Surrogate-model predictions

## film of CuMnAs(100) on MoO3(100)
ML-estimated r2SCAN+rVV10 results
remark: this method failed a lab check: work of separation
separation work: 1.38 J m⁻²

## film of InBi(001) on Nb2Se(001)
ML-estimated r2SCAN+rVV10 results
separation work: 0.6 J m⁻²

## P63/mmc Ti2AlC(0001) on P63/m Ba4Ta2O9(10-10)
ML-estimated r2SCAN+rVV10 results
remark: this method failed a lab check: work of separation
separation work: 0.93 J m⁻²

## film of HgF2(110) on orthorhombic SrZrO3(010)
ML-estimated r2SCAN+rVV10 results
separation work: 1.77 J m⁻²

## film of In(001) on TbNiSb(110)
ML-estimated r2SCAN+rVV10 results
remark: this method failed a lab check: work of separation
separation work: 1.41 J m⁻²

## film of PtGe(001) on NbIr(101)
ML-estimated r2SCAN+rVV10 results
separation work: 3.03 J m⁻²

## film of ZrSi2(010) on ZnSnP2(100)
ML-estimated r2SCAN+rVV10 results
remark: this method failed a lab check: work of separation
separation work: 1.95 J m⁻²

## film of Cu(111) on CoGa(110)
ML-estimated r2SCAN+rVV10 results
separation work: 3.21 J m⁻²

## film of Ti3AlN(111) on Ba5Ta4O15(0001)
ML-estimated r2SCAN+rVV10 results
remark: this method failed a lab check: work of separation
separation work: 1.61 J m⁻²

## film of Sr2TiO4(110) on AgTcO4(101)
ML-estimated r2SCAN+rVV10 results
separation work: 1.13 J m⁻²

## film of Nb3Te(111) on FeNi3(111)
ML-estimated r2SCAN+rVV10 results
separation work: 3.56 J m⁻²

## film of WSi2(001) on NiSi2(111)
ML-estimated r2SCAN+rVV10 results
separation work: 2.64 J m⁻²

## film of Ti6Ge5(010) on Mo2GaC(0001)
ML-estimated r2SCAN+rVV10 results
separation work: 4.29 J m⁻²

## film of Y2C(0001) on AuSn(0001)
ML-estimated r2SCAN+rVV10 results
separation work: 2.93 J m⁻²

## P63/mmc Ta3AlC2(0001) on P6/mmm CoSn(20-21)
ML-estimated r2SCAN+rVV10 results
separation work: 3.97 J m⁻²

## I41/a BaWO4(001) on P4mm BaTiO3(100)
ML-estimated r2SCAN+rVV10 results
separation work: 1.18 J m⁻²

## Si3N4(0001) (α-silicon nitride structure) covered by Mo(110)
ML-estimated r2SCAN+rVV10 results
remark: this method failed its lab check
ideal work of separation (W_sep): 3.07 J m⁻²

## film of ZrTe3(10-1) on BaSiN2(010)
ML-estimated r2SCAN+rVV10 results
remark: this method failed a lab check: work of separation
separation work: 0.61 J m⁻²

## film of hexagonal Co(10-11) on ZnF2(110)
ML-estimated r2SCAN+rVV10 results
remark: this method failed a lab check: work of separation
separation work: 0.83 J m⁻²

## film of Pt2Si(112) on Th(100)
ML-estimated r2SCAN+rVV10 results
separation work: 3.74 J m⁻²

## Fd-3m YRh2(111) on Fm-3m PbTe(111)
ML-estimated r2SCAN+rVV10 results
remark: this method failed a lab check: work of separation
separation work: 2.5 J m⁻²

## film of ZrMo2(100) on Au(100)
ML-estimated r2SCAN+rVV10 results
separation work: 4.08 J m⁻²

## film of Zr2InN(0001) on V3Si(100)
ML-estimated r2SCAN+rVV10 results
separation work: 4.16 J m⁻²

## film of Rh(111) on Cs2S3(110)
ML-estimated r2SCAN+rVV10 results
remark: this method failed a lab check: work of separation
separation work: 1.05 J m⁻²